# Predictions of a model fitted to DFT for materials that may not exist (not calculations)

When Zr incorporated on the La sublattice (Zr(La)) in La₂Te₃ (No. 70) (at the chemical potential limit most favorable to the defect) is calculated with ML-r2SCAN+rVV10 with HSE06 band edges (remark: further charges may be stable), the formation energy with Fermi level in mid gap is 0.37 eV.